Learned estimates of DFT results for known or invented materials:

Formula; Space group; System; Functional; Remark; Result
TiZn2 on AlGaN2(000-1); -; -; ML-r²SCAN with HSE06 band edges; this method failed a lab check; ΦBn 1.69 eV
V-terminated V3Si(001) (A15 structure) with a Ta(110) overlayer; -; -; ML-r²SCAN+rVV10; this method failed a lab check; ideal work of separation 4.71 J/m²
WTiCaO6; P-31c, No. 163; -; ML-r2SCAN; without LO-TO splitting; highest optical phonon frequency at Γ 800 cm⁻¹
ordered CaTe0.75S0.25; P4/mmm, No. 123; (201) face; ML-r²SCAN+rVV10; -; specific surface energy 0.51 J/m²
amorphous Si42N37H10B11 at 2.479 g/cm³; -; -; ML-r²SCAN+rVV10; a learned potential made the glass; formation energy per atom -0.59 eV atom⁻¹
rhodium in ruthenium at 400 K; -; -; ML-r2SCAN; -; GB segregation free energy -0.20 eV
In2Mn2YC; P4/mmm, No. 123; -; ML-r2SCAN; -; predicted bandgap energy 0.00 eV
LaSeF(0001) on top of SiO2(100) [P4_12_12]; -; -; ML-r²SCAN+rVV10; this method failed a lab check; ideal work of separation 2.22 J/m²
AlLuO3; Pmmm, No. 47; -; ML-r2SCAN; without LO-TO splitting; highest optical phonon frequency at Γ 753 cm⁻¹
amorphous Co70Ge17Sc13; -; -; ML-r2SCAN; "a learned potential made the glass; the modulus is about 15% above a fully relaxed glass's"; elastic modulus 126 GPa
Pt12In3Sn; P4/mmm; -; ML-r2SCAN; without LO-TO splitting; highest optical phonon frequency at Γ 204 cm⁻¹
Rb2PbSe2O8; P1, No. 1; calcium atom occupying a rubidium lattice site, under the most favorable growth conditions for the defect; ML-r²SCAN with HSE06 band edges; further charges may be stable; ΔHf (EF = E_VBM + Eg/2) 0.84 eV
W4La2O15; P2_1/c, No. 14; neutral tungsten vacancy, W-rich chemical potentials; ML-r2SCAN; -; defect formation enthalpy ΔHf 12.29 eV
B2OsH6; Fm-3m, No. 225; temperature: 300; ML-r2SCAN; -; κL (avg., isotopically pure, 300 K, r2SCAN-BTE) 6.8 W/(m K)
monolayer InSe on a PtTe electrode; -; -; ML-r²SCAN+rVV10; -; work of separation without relaxation 0.31 J/m²
TaCoO4; Pnc2, No. 30; -; ML-r2SCAN; without LO-TO splitting; highest optical phonon frequency at Γ 846 cm⁻¹
ZrxSn1−xO2 (x = 0.7) on a GaN substrate; -; -; ML-r²SCAN with hybrid band edges; "a learned potential made the glass; this method failed a lab check"; ΔEc (insulator relative to the semiconductor) 0.49 eV
AgCrHfSe4; Imma; -; ML-G0W0 with spin-orbit coupling; -; predicted bandgap energy 1.08 eV
β-Ga2O3(010)/ZrNi2Ga interface; -; -; ML-r²SCAN with HSE06 band edges; this method failed a lab check; ΦBn 0.22 eV
Ba2CdBiP; P21/m; (100) surface; ML-r²SCAN+rVV10; -; ionization potential (IP) 3.10 eV
PtMnMg2Y4O12; P1, No. 1; (010) face; ML-r2SCAN; -; specific surface energy 1.56 J/m²
Ti2PbBaO6; P3m1, No. 156; -; ML-r2SCAN; -; enthalpy of formation -2.96 eV atom⁻¹
BeNdB2ON3; P31c, No. 159; sodium at an interstitial site; an ML model of the study of a defect (r²SCAN, against HSE06's band edges); further charges may be stable; E_form (mid-gap Fermi level, growth conditions favoring the defect) 4.22 eV
Cu2VZr3; P4mm, No. 99; zirconium vacancy hopping, path: the easiest; ML-r²SCAN on a learned potential's paths; -; migration barrier Em 0.62 eV
PdTi7C5; Cmcm, No. 63; -; ML-r2SCAN; -; bare plasma frequency ωpl 2.73 eV
Al4As2Se3; P2_1, No. 4; calculated at 300 K; ML-r²SCAN+rVV10; -; phonon thermal conductivity of the isotopically pure crystal 13.0 W/(m K)
amorphous SiO2/HfO2 with an oxide layer of 75% Ga and 25% Ac; -; -; ML-r2SCAN; "a learned potential made the glass; this method failed a lab check; the HfO2 is largely crystalline"; Vt shift -0.159 V
OsPtS8F24; R3m, No. 160; (11-20) face; ML-r²SCAN+rVV10; -; ionization potential (IP) 7.16 eV
Ra4SiI4; C2/m, No. 12; (131) face, from the bulk band edges; ML-HSE06; -; ionization potential (IP) 3.05 eV
Cs2Ni3S4; P63/mmc; N on S's site; ML-r²SCAN+rVV10 with HSE06 band edges; further charges may be stable; acceptor ionization energy (0/-) 1.54 eV
C17H17BrO4; Pc; -; ML-r²SCAN+rVV10; -; enthalpy of formation -0.19 eV atom⁻¹
Sc6TeO12; R-3; -; ML-r2SCAN; -; κL (avg., isotopically pure, 300 K, r2SCAN-BTE) 7.4 W/(m K)